Estimated by a model fitted to DFT

We ran ML-HSE06 on the nearest-neighbour configuration of Li occupying one Al site and the Mn-on-Al substitution in alpha-Al2O3 (space group R-3c) and found that its fixed-charge binding energy for Li_Al(-2) + Mn_Al(0) → Li_Al–Mn_Al(-2) is 0.32 eV.
We ran ML-HSE06 on substitutional C on the O sublattice next to interstitial Co in monoclinic HfO2 and found that its defect-pair binding energy for C_O(+6) + Co_i(+2) → C_O–Co_i(+8) is -2.21 eV.
When a pair made of Lu on the Ge site and a vanadium interstitial defect in quartz-type GeO2 is calculated with ML-predicted HSE (remark: shallow levels aren't counted), the transition level above valence band (+2/+1) is 0.66 eV.
We ran estimated HSE on vanadium incorporated on the silicon sublattice adjacent to vanadium at an interstitial site in 4H-silicon carbide (space group P63mc) (remark: shallow levels aren't counted) and found that its transition level above valence band (+3/+2) is 0.1 eV.
When the +2 state of interstitial S atoms in Sc2O3 (bixbyite) is calculated with ML-estimated HSE06, the kinetic barrier to long-range diffusion is 1.65 eV.
When S at a site normally held by P and the P monovacancy side by side in zinc-blende GaP (space group F-43m) is calculated with surrogate HSE06 (remark: shallow levels aren't counted), the distance of the 0/-1 level below the conduction band is 0.51 eV.
We ran estimated HSE06 on Si occupying one N site immediately neighbouring As at a site normally held by N in wurtzite GaN (space group P63mc) (remark: shallow levels aren't counted) and found that its energy of the 0/-1 transition below the conduction band bottom is 1.3 eV.
When Te occupying one O site with substitutional La on the Zr site as its nearest neighbour in Hf0.5Zr0.5O2 in hafnia's polar orthorhombic form, with Hf and Zr in alternate (001) planes is calculated with ML-estimated HSE06 (remark: shallow levels aren't counted), the +5/+3 charge-state transition energy above the VBM is 1.04 eV.
When the 1NN complex of Cl occupying one N site with Nb substituting for Al in wurtzite AlN is calculated with surrogate HSE06 (remark: shallow levels aren't counted), the transition level above valence band (+3/+2) is 2.34 eV.
We ran ML-predicted HSE06 on Cl substituting for O in the first coordination shell of Te occupying one O site in alpha-SnO and found that its neutral-state association energy is 0.15 eV.
When a vacancy on the O site beside substitutional Sr on the Cu sublattice in cuprite Cu2O is calculated with ML-predicted HSE06, the equilibrium binding energy at mid-gap is 0.3 eV.
When the first-neighbour pair formed by a single Mg atom replacing Si and Bi at a site normally held by Si in diamond cubic Si is calculated with estimated HSE06, the pair binding energy (Bi_Si(+1) + Mg_Si(-1) → Bi_Si–Mg_Si(0)) is 1.05 eV.
We ran surrogate HSE06 on a complex of Hf in place of one Si atom and K substituting for Si in α-quartz SiO2 (space group P3221) (remark: shallow levels aren't counted) and found that its transition level below conduction band (0/-1) is 5.94 eV.
When a V_As vacancy beside substitutional Li on the Al sublattice in cubic AlAs is calculated with surrogate HSE06, the binding energy (Fermi level at mid-gap) is 1.7 eV.
When Fe on Si's site next to Ta on Si's site in beta-Si3N4 is calculated with surrogate HSE06, the binding energy (positive if they attract) (Fe_Si(0) + Ta_Si(+1) → Fe_Si–Ta_Si(+1)) is 0.34 eV.
We ran ML-predicted HSE06 on a single Cl interstitial paired with the Sb_Ga substitutional defect at nearest-neighbour distance in beta-Ga2O3 and found that its energy lowering upon pairing, Sb_Ga(0) + Cl_i(0) → Sb_Ga–Cl_i(0) is 0.57 eV.